Estimates, from a fitted model

The room-temperature ML-estimated highest phonon frequency for SbAuO4 is approximately 760 cm⁻¹.

The room-temperature ML-estimated electron effective mass for In0.44Cd1.45Sc0.66Sn0.45O4 is approximately 0.464 m0.